According to ML-r²SCAN with HSE06 band edges, Lu_Ti in monoclinic Pb3ZrTi2O9 (Cm) (remark: further charges may be stable) has a transition level ε(0/-) measured from the VBM of 0.22 eV.